These calculated values have been blurred a little, so none is exact

According to approximate HSE06 hybrid DFT, a H interstitial adjacent to an Y atom occupying a Hf lattice site in monoclinic HfO2 has an E(2-/0) - E_VBM of 4.26 eV.
At the approximate HSE06 hybrid DFT level, a Cr interstitial adjacent to a substitutional In dopant in Si-I shows an E(0/+) - E_VBM of -0.71 eV.
At the approximate HSE06 hybrid DFT level, a B monovacancy adjacent to an As monovacancy in zincblende BAs (remark: v_As–v_B(-2) can rearrange into a lower defect; v_As–v_B can rearrange into a lower defect) shows an E(3-/2-) - E_VBM of 2.07 eV.
At the approximate HSE06 hybrid DFT level, interstitial C in C [Fd-3m] shows an E(0/+) - E_VBM of 1.09 eV.